a-HfO₂ covered by Ti₃Ag | ML-r²SCAN (remark: a learned potential made the glass) | unrelaxed work of separation 3.16 J/m²
a-Al₂O₃ covered by crystalline TiMoN₂ | ML-r²SCAN (remark: a learned potential made the glass) | unrelaxed work of separation 1.39 J/m²
a-Al₂O₃ covered by Ca | ML-r²SCAN (remark: a learned potential made the glass) | unrelaxed work of separation 2.82 J/m²
crystalline W3Mg on amorphous HfO2 with 2 O/nm² between them | ML-r²SCAN (remark: a learned potential made the glass) | unrelaxed work of separation 3.21 J/m²